Q: What does ML-r2SCAN+rVV10, averaged at 300 K give for the rubidium uranium iodide RbUI6 in P-1?
A: The avg. mh* is 2.7 m₀.

Q: What does ML-r2SCAN give for Ca4MgSi2P6 in Fddd?
A: The hole mass is 0.9 m₀.

Q: What does ML-r2SCAN+rVV10 give for BaIn2Te4 in I4/m?
A: The hole mass is 0.6 m₀.

Q: What does ML-r2SCAN give for the praseodymium palladium oxide Pr2Pd2O7 in Fd-3m?
A: The hole mass is 2.4 m₀.

Task: estimate the ML-r2SCAN+rVV10 result for FeIn2TlBr4 in P2/m.
Answer: hole mass 0.5 m₀

Q: What does ML-r2SCAN+U give for MgMn2(PO4)2Cl2 in P1?
A: The hole mass is 8 m₀.

Q: What does ML-r2SCAN give for YAuSiS3 in Pccm?
A: The hole mass is 0.6 m₀.

Q: What does ML-r2SCAN give for C3N3F3 in C2/c?
A: The hole mass is 7 m₀.

Task: estimate the ML-r2SCAN+rVV10 result for Sr2TbMgGa2AgTe8 in C2/m.
Answer: hole mass 0.6 m₀

Q: What does ML-r2SCAN+rVV10 give for C17H12F4O in P-1?
A: The hole mass is 10 m₀.

Q: What does ML-r2SCAN+rVV10 give for Na2RuI5F in Cmcm?
A: The hole mass is 1.2 m₀.

Task: estimate the ML-HSE06 with spin-orbit coupling where it matters, averaged at 300 K, over all directions result for Mg2Zr2Ta4SO15 in P-1.
Answer: direction-averaged hole mass from HSE06 4 m₀

Q: What does ML-HSE06 with spin-orbit coupling where it matters, averaged at 300 K, over all directions give for DyInI3Br in Pc?
A: The direction-averaged hole mass from HSE06 is 1.0 m₀.

Q: What does ML-r2SCAN+rVV10 give for Ba3Al6Te2Se2S8 in Cccm?
A: The hole mass is 1.5 m₀.

Q: What does ML-HSE06 with spin-orbit coupling where it matters, averaged at 300 K, over all directions give for NaLiMg4Sb2O2 in I4/mmm (carriers: both)?
A: The direction-averaged hole mass from HSE06 is 0.29 m₀.

Q: What does ML-r2SCAN+rVV10 give for FrCsCl2 in R-3m?
A: The hole mass is 4 m₀.

Q: What does ML-r2SCAN give for CaSrGeO4 in Cmcm?
A: The hole mass is 2.3 m₀.

Q: What does ML-r2SCAN+U give for Au4OF11 in P2?
A: The hole mass is 11 m₀.

Task: estimate the ML-r2SCAN result for ZnGa4As4S in Imm2.
Answer: hole mass 0.4 m₀

Q: What does ML-r2SCAN give for the rubidium sodium magnesium fluoride RbNa2Mg2F7 in I4/mmm?
A: The hole mass is 7 m₀.

Q: What does ML-r2SCAN+rVV10 give for CdGe2Se6 in P3112?
A: The hole mass is 1.6 m₀.

Task: estimate the ML-r2SCAN+U result for the thallium manganese palladium fluoride Tl4Mn2PdF12 in I41/amd.
Answer: hole mass 4 m₀

Q: What does ML-r2SCAN+rVV10 give for the cesium strontium bromide CsSr2Br5 in Immm?
A: The hole mass is 3.1 m₀.

Task: estimate the ML-r2SCAN+rVV10 result for the potassium lanthanum actinium sulfide K3LaAc2S6 in C2/m.
Answer: hole mass 2.2 m₀

Task: estimate the ML-HSE06 with spin-orbit coupling where it matters, averaged at 300 K, over all directions result for Y3Ag9GeIrSeO9 in P-1.
Answer: direction-averaged hole mass from HSE06 1.3 m₀

Q: What does ML-r2SCAN+rVV10 give for the zirconium bromide Zr3Br8 in R-3m?
A: The hole mass is 1.7 m₀.

Q: What does ML-r2SCAN give for SrCaB4H16 in P42/m?
A: The hole mass is 2.8 m₀.

Q: What does ML-r2SCAN give for RbKTl2O2 in Cm?
A: The hole mass is 1.7 m₀.

Q: What does ML-r2SCAN give for PbTeI6 in P-31c?
A: The hole mass is 1.9 m₀.

Q: What does ML-r2SCAN give for ZnMgS2 in Pna21?
A: The hole mass is 1.5 m₀.

Q: What does ML-r2SCAN+rVV10 give for HfS2Cl2 in P4/ncc?
A: The hole mass is 1.4 m₀.

Task: estimate the ML-r2SCAN+rVV10 result for the thallium silver tin chloride Tl2AgSnCl5 in C2.
Answer: hole mass 1.0 m₀